Learned estimates of DFT results for known or invented materials (not simulated directly).

Formula & Space group & Case & Theory & Remark & Result \\
\hline
rhombohedral K$_2$Ta$_4$O$_{11}$ & R-3c & at 300 K & ML-DFT (r2SCAN) & - & lattice thermal conductivity without isotope scattering 2.42 W m-1 K-1 \\
tetragonal Tl$_2$SBr$_4$ & I4/mmm & - & ML-HSEsol & - & low-frequency dielectric constant 17.3 \\
triclinic MgZn$_2$Ge$_3$P$_2$Se$_{12}$ & P1 & - & ML-r2SCAN+rVV10, quasi-harmonic to first order & - & r²SCAN orientation-averaged coefficient of linear thermal expansion at 300 K 11.8 ×10⁻⁶ K⁻¹ \\
monoclinic Li$_4$Ni$_3$Mn(AsO$_4$)$_4$ & Pm & - & ML-r2SCAN+U & - & estimated band gap 2.54 eV \\
monoclinic Ag$_2$CdP$_8$ & P2$_1$/c & one cadmium and one silver atom with their lattice sites swapped, charge: 0 & ML-r2SCAN+rVV10 & - & defect formation energy E$_{form}$ of a closely spaced antisite pair 0.32 eV \\
(100) tetragonal Sr$_4$UON$_4$ surface & I4/m & - & ML-DFT (r2SCAN) & - & surface formation energy 0.79 J/m² \\
amorphous Sb25Ga10S58Se7 & - & - & an ML model of a learned potential & - & ρ$_{mass}$ 3.94 g/cm³ \\
PtSe$_2$(0001) on a BaPbO$_3$(110) substrate & - & - & ML-r2SCAN+rVV10 & this method failed a lab check & ideal work of separation (W$_{sep}$) 0.54 J/m² \\
interface between Sn and GaN(0001) & - & - & ML-DFT (r2SCAN) & - & energy per unit interface area 1.13 J/m² \\
YbCuP2 & Cmcm & - & ML-DFT (r2SCAN) & - & formation energy per atom -0.80 eV/atom \\
La5CuGa4 & P4/mmm & - & ML-DFT (r2SCAN) & - & incompressibility 55 GPa \\
trigonal YCuTe$_2$ & P3m1 & - & ML-DFT (PBEsol) & - & formation energy per atom -0.85 eV/atom \\